Crystal, Symmetry, System, Method, Remark, Formation energy (EF = Eg/2) [eV]
AgCu2PS4, Pmn21, "N_S, optimal growth conditions for forming the defect", ML-r2SCAN with HSE06 band edges, further charges may be stable, 1.5